Ag(001) on LiYF4(101) (scheelite structure) was studied in ML-r2SCAN+rVV10 with HSE06 band edges, where its Schottky barrier to the conduction band equals 3.92 eV.